Learned estimates of DFT results (not first-principles results):

compound & space group & system & theory & remark & result \\
\hline
Bi3Mo4W2O18 & C2/c & - & ML-r²SCAN+rVV10 & - & estimated VBM–CBM gap 0.00 eV \\
monoclinic CuAl(001)/rhombohedral Ca2Pt3O8(0001) interface & - & - & ML-r²SCAN+rVV10 & this method failed a lab check & work of separation 3.91 J/m^2 \\
film of Ta3Si on SiO2 & - & - & ML-r²SCAN & a learned potential made the glass & W_sep (unrelaxed) 1.50 J/m^2 \\
triclinic VSi2N4 & P1 & - & ML-r²SCAN & - & me* 3.7 m_e \\
melt-quenched amorphous GeSbTe (atomic ratio Ge:Sb:Te = 38:19:43) & - & - & ML-r²SCAN+D3 & a learned potential made the glass & ΔE_form 0.06 eV/atom \\
monoclinic NbFeTh2 & P21/m & (100) surface plane & ML-r²SCAN+rVV10 & - & E_vac − EF 3.12 eV \\
rhombohedral WNi6O9 & R-3 & - & ML-HSE06 & without LO-TO splitting & highest Γ-point phonon frequency 781 cm⁻¹ \\
rhombohedral VIn2Br6 & R3 & evaluated at temperature T = 300 K & ML-r²SCAN+U+rVV10 & - & isotopically pure κph 0.76 W/(m·K) \\